Estimates for ideal, clean interfaces

Compound & Theory & Remark & Work of separation [J/m²] \\
\hline
YB12(110)/TiRe(110) stack & estimated r2SCAN+rVV10 & - & 5.62 \\
KAgO(110)/Ge2As2Te5(0001) stack & estimated r2SCAN+rVV10 & - & 0.35 \\
Co2MnSi(111)/Ti8C5(0001) stack & estimated r2SCAN+rVV10 & - & 4.57 \\
V3Si(100)/Ti9Se2(010) stack & estimated r2SCAN+rVV10 & - & 3.15 \\
LiC(011)/SrF2(111) stack & estimated r2SCAN+rVV10 & - & 0.46 \\
Mo3Ga(110)/ScPd3(111) stack & estimated r2SCAN+rVV10 & - & 3.65 \\
TiN(001) on top of ZnTiO3(0001) & estimated r2SCAN+rVV10 & this method failed a lab check: a work of adhesion's change between two substrates & 1.01 \\
CuZn(110) on top of NbSi2(0001) & estimated r2SCAN+rVV10 & this method has passed no lab check, and failed one on pairs that react & 3.15 \\
Ni(100)/Sr4As2O(101) stack & estimated r2SCAN+rVV10 & this method failed a lab check: work of separation & 1.79 \\
Ni3S2(10-11)/RbF(100) stack & estimated r2SCAN+rVV10 & this method failed a lab check: work of separation & 0.39 \\
I4/mmm TiH2(101) on Fm-3m LaTe(100) & estimated r2SCAN+rVV10 & - & 1.01 \\
YSi(010)/Mg4Ta2O9(0001) stack & estimated r2SCAN+rVV10 & this method failed a lab check: work of separation & 1.27 \\
Cr3Si(100)/δ-NbN(100) stack & estimated r2SCAN+rVV10 & - & 4.05 \\
Re(10-10)/TiGa3(001) stack & estimated r2SCAN+rVV10 & - & 4.44 \\
TaRu(101)/cubic CdSe(110) stack & estimated r2SCAN+rVV10 & this method failed a lab check: work of separation & 1.94 \\
I4/mmm Mn2Au(001) on Fm-3m CaF2(111) & estimated r2SCAN+rVV10 & this method failed a lab check: work of separation & 0.71 \\